ML-DFT (r2SCAN) predicts that Co₄Ni₇Pt (P1̄) has a cohesive energy Ec of 4.78 eV/atom. ML-DFT (r2SCAN) predicts that TiSn₂O₆ (P4₂/mnm) has a cohesive energy Ec of 5.48 eV/atom. ML-r²SCAN+rVV10 predicts that K₄Rb₃HfInI₁₂ (P1̄) has a cohesive energy Ec of 2.95 eV/atom. ML-DFT (r2SCAN) predicts that Cr₂SeO₇ (Pn3̄m) has a cohesive energy Ec of 4.12 eV/atom.